Estimated by a model fitted to DFT

Q: What does ML-estimated r²SCAN+rVV10 give for Fm-3m TaN(100) on Fm-3m AgCl(100) (remark: this method failed a lab check: work of separation)?
A: The work of separation is 1.22 J/m².

Q: What does ML-estimated r²SCAN+rVV10 give for P4/mmm FePt(101) on Pnma Fe3C(110)?
A: The work of separation is 4.31 J/m².

Task: estimate the ML-estimated r²SCAN+rVV10 result for CuAl2-structured Ni2B (112) covered by Sc (0001) (remark: this method has passed no lab check, and failed one on pairs that react).
Answer: work of separation 4.26 J/m²

Task: estimate the ML-estimated r²SCAN+rVV10 result for a film of BeO (11-20) on GaF3 (0001).
Answer: work of separation 0.82 J/m²

Q: What does ML-estimated r²SCAN+rVV10 give for Pnma Ru4Si3(001) on P63/mmc Dy(10-10)?
A: The work of separation is 3.85 J/m².

Task: estimate the ML-estimated r²SCAN+rVV10 result for a film of MoP2 (010) on CuAu (101).
Answer: work of separation 1.78 J/m²

Q: What does ML-estimated r²SCAN+rVV10 give for a film of Nb3Pt (111) on Zr2Se (010)?
A: The work of separation is 3.26 J/m².

Q: What does ML-estimated r²SCAN+rVV10 give for a film of Pd7Se2 (100) on V2O5 (001) (remark: this method failed a lab check: work of separation)?
A: The work of separation is 0.67 J/m².

Q: What does ML-estimated r²SCAN+rVV10 give for a film of LuNiSb (110) on KLaS2 (0001)?
A: The work of separation is 0.29 J/m².

Q: What does ML-estimated r²SCAN+rVV10 give for Pnma NiSi(111) on R3m KNO3(11-20) (remark: this method failed a lab check: work of separation)?
A: The work of separation is 0.83 J/m².

Q: What does ML-estimated r²SCAN+rVV10 give for a film of TaB2 (0001) on tetragonal YSi2 (001)?
A: The work of separation is 4.45 J/m².

Q: What does ML-estimated r²SCAN+rVV10 give for a film of NbGe2 (10-10) on BaSnO3 (110) (remark: this method failed a lab check: work of separation)?
A: The work of separation is 2.24 J/m².

Q: What does ML-estimated r²SCAN+rVV10 give for a film of AcH2 (111) on Ni3Sn4 (001)?
A: The work of separation is 1.65 J/m².

Task: estimate the ML-estimated r²SCAN+rVV10 result for a film of LaSn3 (110) on TaTe4 (100).
Answer: work of separation 0.91 J/m²

Task: estimate the ML-estimated r²SCAN+rVV10 result for a film of Ti (10-10) on CaTe (100) (remark: this method failed a lab check: work of separation).
Answer: work of separation 1.5 J/m²

Q: What does ML-estimated r²SCAN+rVV10 give for a film of TaSi2 (0001) on As2Se3 (010) (remark: this method failed a lab check: work of separation)?
A: The work of separation is 0.96 J/m².

Q: What does ML-estimated r²SCAN+rVV10 give for a film of ZrSi (111) on TaS3 (10-2)?
A: The work of separation is 1.13 J/m².

Q: What does ML-estimated r²SCAN+rVV10 give for a film of NdSe (100) on Ag2F (01-11)?
A: The work of separation is 1.9 J/m².

Q: What does ML-estimated r²SCAN+rVV10 give for a film of TiCoSb (110) on V2MoO8 (010)?
A: The work of separation is 2.59 J/m².

Q: What does ML-estimated r²SCAN+rVV10 give for a film of TaN (11-20) (P-62m) on AuBr (001) (remark: this method failed a lab check: work of separation)?
A: The work of separation is 0.29 J/m².

Task: estimate the ML-estimated r²SCAN+rVV10 result for a film of Ca2Ge (100) on Er2O2Se (0001).
Answer: work of separation 0.84 J/m²

Q: What does ML-estimated r²SCAN+rVV10 give for P4132 Nb3Al2C(100) on Fd-3m LiGa(100)?
A: The work of separation is 2.89 J/m².

Q: What does ML-estimated r²SCAN+rVV10 give for Fm-3m MgS(100) on Fm-3m LiF(100)?
A: The work of separation is 0.36 J/m².

Q: What does ML-estimated r²SCAN+rVV10 give for a film of TaN (11-20) (P-6m2) on CaTi2O4 (001)?
A: The work of separation is 2.62 J/m².

Q: What does ML-estimated r²SCAN+rVV10 give for a film of CuTe (001) on PdAs2 (110)?
A: The work of separation is 0.41 J/m².

Task: estimate the ML-estimated r²SCAN+rVV10 result for Pm-3m TmIn3(110) on Fm-3m Rh(100).
Answer: work of separation 3.74 J/m²

Task: estimate the ML-estimated r²SCAN+rVV10 result for a film of YPt3 (110) on ThCl4 (101) (remark: this method failed a lab check: work of separation).
Answer: work of separation 1.1 J/m²

Task: estimate the ML-estimated r²SCAN+rVV10 result for a film of PaN (111) on Nb3Se4 (11-20).
Answer: work of separation 2.27 J/m²

Task: estimate the ML-estimated r²SCAN+rVV10 result for V(110) on Sr2TiO4(001) (K2NiF4 structure) (remark: this method failed a lab check: a work of adhesion's change between two substrates).
Answer: work of separation 1.59 J/m²

Task: estimate the ML-estimated r²SCAN+rVV10 result for a film of MgAg (110) on Ti3Se4 (10-10).
Answer: work of separation 1.06 J/m²

Q: What does ML-estimated r²SCAN+rVV10 give for spinel-structured MgAl2O4 (001) covered by Hf (0001) (remark: this method failed a lab check: a work of adhesion's change between two substrates)?
A: The work of separation is 1.29 J/m².

Q: What does ML-estimated r²SCAN+rVV10 give for a film of PbSe (110) on Zn2SnO4 (001) [spinel (100)]?
A: The work of separation is 1.15 J/m².